Calculated results with some random noise added

Formula	Space group	Case	Theory	Remark	Result
HfZrO4	Pc	Ta–H complex (Ta_Hf–H_i), an ordered alloy	approximate HSE06 hybrid DFT	-	ε(+2/0) − E_v 4.31 eV
α-Al2O3	R-3c	Ti on Al's site	approximate HSE06 hybrid DFT	-	ε(0/-1) − E_v 6.12 eV
cubic In2O3	-	Mo–Sn complex (Mo_In–Sn_In)	approximate HSE06 hybrid DFT	-	ε(+3/+2) − E_v 2.2 eV
HfSiO4	I41/amd	F on O's site next to Ti on Hf's site	approximate HSE06 hybrid DFT	some electrons of F_O–Ti_Hf(-4) may be the host's own	ε(-3/-4) − E_v 7.77 eV
4H-SiC	-	Si-on-C antisite complexed with vanadium substituting for Si	approximate HSE06 hybrid DFT	-	ε(+1/0) − E_v 0.57 eV
beta-Ga2O3	C2/m	Ca on Ga's site	approximate HSE06 hybrid DFT	-	ε(0/-1) − E_v 0.56 eV
Si-I	-	Ge–Te complex (Ge_Si–Te_Si)	approximate HSE06 hybrid DFT	-	ε(+1/0) − E_v 1.44 eV
monoclinic HfO2	P21/c	Ca on Hf's site next to Sc on Hf's site	approximate HSE06 hybrid DFT	the host may rearrange around Ca_Hf–Sc_Hf(-1)	ε(-1/-3) − E_v 1.27 eV
cubic diamond (C)	-	O–vacancy pair (O_C–Va_C)	approximate HSE06 hybrid DFT	-	ε(-1/-2) − E_v 5.19 eV
monoclinic ZrO2	P21/c	Sr–H complex (Sr_Zr–H_i)	approximate HSE06 hybrid DFT	the host may rearrange around Sr_Zr–H_i(+1)	ε(+1/-1) − E_v 1.02 eV
wurtzite AlN	P63mc	Si–vacancy complex (Si_Al–Va_Al)	approximate HSE06 hybrid DFT	-	ε(+2/+1) − E_v 0.6 eV
ZrSiO4	I41/amd	vacancy of O next to interstitial H	approximate HSE06 hybrid DFT	the atom fills the vacancy	ε(+3/+1) − E_v 2.59 eV
InGaZnO4	P2/m	N–vacancy complex (N_O–Va_O), an ordered alloy	approximate HSE06 hybrid DFT	-	ε(+1/-1) − E_v 3.15 eV
beta-Si3N4	-	B–C complex (B_Si–C_Si)	approximate HSE06 hybrid DFT	some electrons of B_Si–C_Si(-4) may be the host's own; B_Si–C_Si(-4) may not be converged	ε(-3/-4) − E_v 5.22 eV
alpha-quartz SiO2	P3221	Hf–vacancy complex (Hf_Si–Va_O)	approximate HSE06 hybrid DFT	Hf_Si–v_O(+2) may not be converged	ε(+2/0) − E_v 3.2 eV
rhombohedral perovskite LaAlO3	-	N–vacancy complex (N_O–Va_O)	approximate HSE06 hybrid DFT	-	ε(+1/0) − E_v 4.09 eV
wurtzite GaN	P63mc	Be–vacancy complex (Be_Ga–Va_Ga)	approximate HSE06 hybrid DFT	Be_Ga–v_Ga(+1) can rearrange into a lower defect; the host may rearrange around Be_Ga–v_Ga(+1); Be_Ga–v_Ga(0) can rearrange into a lower defect; Be_Ga–v_Ga can rearrange into a lower defect	ε(+1/0) − E_v 0.71 eV
zinc-blende BAs	-	Si–H complex (Si_As–H_i)	approximate HSE06 hybrid DFT	-	ε(0/-2) − E_v 2.05 eV
periclase (MgO)	-	F–vacancy complex (F_O–Va_O)	approximate HSE06 hybrid DFT	-	ε(+2/+1) − E_v 3.22 eV
hexagonal La2O3	P-3m1	Hf–vacancy complex (Hf_La–Va_O)	approximate HSE06 hybrid DFT	-	ε(-2/-3) − E_v 4.93 eV
c-BN	-	vacancy–H complex (Va_N–H_i)	approximate HSE06 hybrid DFT	the atom fills the vacancy; v_N–H_i can rearrange into a lower defect	ε(+2/+1) − E_v 2.75 eV
2H-WSe2	-	Cl–H complex (Cl_Se–H_i)	approximate HSE06 hybrid DFT	-	ε(+2/+1) − E_v 0.77 eV
zinc-blende AlAs	-	O–vacancy complex (O_As–Va_As)	approximate HSE06 hybrid DFT	the host may rearrange around O_As–v_As(+1); the host may rearrange around O_As–v_As(0); O_As–v_As can rearrange into a lower defect	ε(+1/0) − E_v 1.17 eV
cubic Sc2O3	-	Al–N complex (Al_Sc–N_O)	approximate HSE06 hybrid DFT	the host may rearrange around Al_Sc–N_O(+3)	ε(+3/+2) − E_v 1.44 eV
wurtzite ZnO	P63mc	vacancy of Zn next to interstitial H	approximate HSE06 hybrid DFT	-	ε(0/-1) − E_v 0.64 eV
zinc-blende GaP	F-43m	Zn on Ga's site next to interstitial H	approximate HSE06 hybrid DFT	-	ε(0/-2) − E_v 1.89 eV
alpha-quartz GeO2	P3121	N on O's site next to Y on Ge's site	approximate HSE06 hybrid DFT	N_O–Y_Ge can rearrange into a lower defect; the host may rearrange around N_O–Y_Ge(+1); the host may rearrange around N_O–Y_Ge(+2)	ε(+2/+1) − E_v 2.06 eV